Estimates, from a fitted model

Columns: ML-estimated band gap [eV]; ML-estimated characteristic Debye temperature [K]; ML-estimated total thermal conductivity [W/(m K)]; ML-estimated polycrystalline bulk modulus [gigapascals]
Ag2WS4 (silver tungsten sulfide), 2.11 150 1.4 17
Cs3Bi1.13Sb0.87Cl9, 2.82 150 0.31 15
cubic AlN0.55P0.45 (F-43m), 2.31 680 29 140
potassium indium sulfide (K3InS3), 3.10 210 1.2 22
iron indium aluminum sulfide (FeInAlS4), 1.74 280 1.9 47
rubidium iron bromide (Rb3Fe2Br9), 1.85 130 0.8 15
barium europium sulfide (Ba0.85Eu0.15S), 2.43 230 1.6 48
Ce0.01Y0.99PO4, 8.55 570 10 150